These notes report only estimates from a machine-learned model of what the named methods would give, not calculations or measurements. Some random noise has been added.

For reference, the ML-predicted r2SCAN+rVV10 film-substrate work of separation (including relaxation, with the impurity remaining on the surface where it is more stable) for MnP-type NiGe(111) covered first with H at a dose of 7.4e14 cm^-2 and then with Ag(111) (remark: this method has passed no lab check, and failed one on pairs that react) is 1.4 J/m2.
Q: What is the ML-predicted r2SCAN interfacial segregation energy (energy at the preferred interface site, taking the semiconductor interior as zero) for an extra vanadium atom between lattice sites at the Ta2B/Si(110) interface (remark: an idealized interface)? A: -2.2 eV.
If you need the neutral complex binding energy for the Cl interstitial paired with Cr on a host lattice site at nearest-neighbour distance in Si (Fd-3m), ML-predicted HSE06 gives 1.5 eV.
We consider a single B atom replacing Si in the interfacial region of Cr3Ga/Si(111) (remark: an idealized interface), for which the ML-predicted r2SCAN interfacial segregation energy is -1.0 eV.
Entry for a single Ag interstitial where Ir meets Si(001) (remark: an idealized interface): ML-predicted r2SCAN segregation energy (negative when the best interface site is more stable than a site inside the semiconductor) = -2.3 eV.
We consider SnO2(100) (rutile structure) coated with Ag(111), with 7.9 atoms of O per square nanometre at the boundary (remark: not checked against measurements), for which the ML-predicted r2SCAN film-substrate work of separation (including relaxation, with the impurity remaining on the surface where it is more stable) is 0.7 J/m².
As for the nearest-neighbour pair of one Ge atom in place of a host Mo atom and substitutional Bi on the S site in bulk 2H-MoS2, the pair dissociation energy (energy needed to split the neutral pair into isolated neutral defects) with ML-predicted HSE06 comes out at 1.2 eV.
In ML-predicted r2SCAN, the dopant segregation energy (positive if the dopant prefers the semiconductor interior to every interface site) associated with the HfIr3 (relaxed from COD 1522740)/Si(001) heterointerface hosting Li at an interstitial site (remark: an idealized interface) is -1.00 eV.
For the total complex binding energy (summed formation energies of the neutral constituents minus that of the neutral cluster) of the Mg3InV cluster in Ge (Fd-3m), ML-predicted HSE06 yields 4.3 eV.
For the defect in germanium made by adding interstitial W to the vacancy-dopant cluster In4V, ML-predicted HSE06 gives the trap binding energy (last interstitial only, all species neutral, positive if trapped) as 1.8 eV.
Note that the ML-predicted r2SCAN+rVV10 relaxed work of separation for the NiAl(110)/Ti2N(110) (anti-rutile structure) interface after the addition of S at 0.33 monolayer coverage (remark: this method has passed no lab check, and failed one on pairs that react) is 0.8 J/m².
Checked the ML-predicted HSE06 cluster binding energy (isolated neutral vacancy and dopants minus the neutral cluster) for a complex of one vacancy and two C and one As on adjoining lattice sites in germanium and got 1.9 eV.
With exchange and correlation described by ML-predicted HSE06, the binding energy (separated minus paired, all defects neutral) for the 1NN complex of the Li_i defect with Bi on the O sublattice in monoclinic HfO2 is 2.58 eV.
For the nearest-neighbour pair of an interstitial Ru atom and the O interstitial in Ge (Fd-3m), the ML-predicted HSE06 complex binding energy (sum of the two neutral formation energies minus that of the neutral pair) is 0.1 eV.
